compound	symmetry	functional	mean sound speed [km/s]
Y4BiTe3 (yttrium bismuth telluride)	Pm-3m, #221	ML-r2SCAN+rVV10	2.44
Sr2PdSi3	P-6m2	ML-r2SCAN	3.48
intermetallic Ba2IrGa2	C2/m, #12	ML-r2SCAN	1.67
ordered BaMg0.75Zn0.25	Pmm2, #25	ML-r2SCAN	1.61